## Y₅In₈Ni₂Bi₂Pt₃ (#14)
ML-r2SCAN+rVV10 results
minimum unscreened plasma frequency: 1.75 eV

## Pa₄YC₂Sb (#187)
ML-r2SCAN meta-GGA results
minimum unscreened plasma frequency: 1.95 eV

## lanthanum zinc oxide (La₃ZnO) (#12)
ML-r2SCAN meta-GGA results
minimum unscreened plasma frequency: 1.85 eV

## intermetallic YAuSn₄ (#63)
ML-r2SCAN meta-GGA results
minimum unscreened plasma frequency: 3.52 eV